{"formula": "a-La-Si-O (cation ratio La:Si = 61:39)", "xc": "ML-r2SCAN", "remark": "a learned potential made the glass", "per-atom formation energy [eV per atom]": -3.45}
{"formula": "amorphous germanium-antimony-selenium-sulfur (6 at.% Ge, 29 at.% Sb, 30 at.% Se and 35 at.% S)", "xc": "ML-r²SCAN+D3", "remark": "a learned potential made the glass", "per-atom formation energy [eV per atom]": -0.19}
{"formula": "amorphous S41Ga9Si9Te41", "xc": "ML-r²SCAN+D3", "remark": "a learned potential made the glass", "per-atom formation energy [eV per atom]": -0.27}
{"formula": "amorphous Si60Ti33Y7 oxynitride with 33% N", "xc": "ML-r2SCAN", "remark": "a learned potential made the glass", "per-atom formation energy [eV per atom]": -2.33}
{"formula": "a-Mg28.5Si15.4O50N6.2", "xc": "ML-r2SCAN", "remark": "a learned potential made the glass", "per-atom formation energy [eV per atom]": -2.69}
{"formula": "amorphous Si16Sb15Se69", "xc": "ML-r²SCAN+D3", "remark": "a learned potential made the glass", "per-atom formation energy [eV per atom]": -0.26}
{"formula": "a-Sr-Si-Ti-O (cation ratio Sr:Si:Ti = 64:30:6)", "xc": "ML-r2SCAN", "remark": "a learned potential made the glass", "per-atom formation energy [eV per atom]": -3.20}
{"formula": "amorphous germanium-silicon-tellurium-selenium (8 at.% Ge, 23 at.% Si, 54 at.% Te and 15 at.% Se)", "xc": "ML-r²SCAN+D3", "remark": "a learned potential made the glass", "per-atom formation energy [eV per atom]": -0.05}